Surrogate-model predictions

Pna21 BiInO3(100) on Pm-3m UO3(110); surrogate r²SCAN+rVV10; W_sep 1.9 J/m^2
Co3O4 (110) (Fd-3m) on top of BAsO4 (100) (I-4); surrogate r²SCAN+rVV10; W_sep 1 J/m^2
YGa2 (0001) (P6/mmm) on top of Li2PdO2 (001) (Immm); surrogate r²SCAN+rVV10 (remark: this method failed a lab check: work of separation); W_sep 3.1 J/m^2
W (110) (Pm-3n) on top of InGaSb2 (112) (P-4m2) [zincblende (110)]; surrogate r²SCAN+rVV10 (remark: this method failed a lab check: work of separation); W_sep 2.7 J/m^2
Pm-3m SrHg(110) on Pnma Sb2S3(100); surrogate r²SCAN+rVV10 (remark: this method failed a lab check: work of separation); W_sep 1.2 J/m^2
Rh(001) on TiB(210) (FeB structure); surrogate r²SCAN+rVV10 (remark: this method has passed no lab check, and failed one on pairs that react); W_sep 5.4 J/m^2
HfC (100) (Fm-3m) on top of TiSi (210) (Pnma); surrogate r²SCAN+rVV10; W_sep 2 J/m^2
Mg (10-10) (P63/mmc) on top of Mo2GaC (0001) (P63/mmc); surrogate r²SCAN+rVV10; W_sep 3.5 J/m^2
TiSe2 (0001) (P-3m1) on top of Ti5Se4 (110) (I4/m); surrogate r²SCAN+rVV10; W_sep 0.8 J/m^2
P63/mmc Zr3Al3C5(0001) on I4/mmm Pt2Si(101); surrogate r²SCAN+rVV10; W_sep 3.1 J/m^2
Cu3Ge (001) (Pmmn) on top of Sm (0001) (P63/mmc); surrogate r²SCAN+rVV10; W_sep 2.7 J/m^2
GeSb2Te4 (0001) (R-3m) on top of BaGeO3 (001) (P212121); surrogate r²SCAN+rVV10; W_sep 0.3 J/m^2
Pm-3m ScPt3(100) on P63/mcm Sc5Si3(0001); surrogate r²SCAN+rVV10; W_sep 4 J/m^2
CoGe (110) (C2/m) on top of Al2O3 (0001) (R-3c); surrogate r²SCAN+rVV10 (remark: this method failed a lab check: work of separation); W_sep 1.2 J/m^2
Pnma TiSi(001) on P213 CoSi(100); surrogate r²SCAN+rVV10; W_sep 2.9 J/m^2
AgCoO2 (10-10) (P63/mmc) on top of AuBr (001) (P42/ncm); surrogate r²SCAN+rVV10; W_sep 0.3 J/m^2
P6/mmm LaZn5(11-21) on P4/mbm Nb3Si2(100); surrogate r²SCAN+rVV10; W_sep 3.3 J/m^2
WSe2 (0001) (P63/mmc) on top of LaFeO3 (110) (Pnma); surrogate r²SCAN+rVV10; W_sep 0.4 J/m^2
Th (110) (Fm-3m) on top of TaC (100) (Fm-3m); surrogate r²SCAN+rVV10; W_sep 2.3 J/m^2
ThSiO4 (100) (I41/amd) on top of V2O5 (001) (P21/m); surrogate r²SCAN+rVV10; W_sep 0.7 J/m^2
Cu3VS4 (110) (P-43m) on top of SrCN2 (01-12) (R-3m); surrogate r²SCAN+rVV10; W_sep 0.8 J/m^2
V2C (010) (Pbcn) on top of Sr2ZnN2 (110) (I4/mmm); surrogate r²SCAN+rVV10 (remark: this method failed a lab check: work of separation); W_sep 3.1 J/m^2
MgCl2 (0001) (P-3m1) on top of HgCdTe2 (112) (P-4m2) [zincblende (110)]; surrogate r²SCAN+rVV10; W_sep 0.2 J/m^2
Cr3C (011) (Pnma) on top of ErMg (100) (Pm-3m); surrogate r²SCAN+rVV10; W_sep 3.6 J/m^2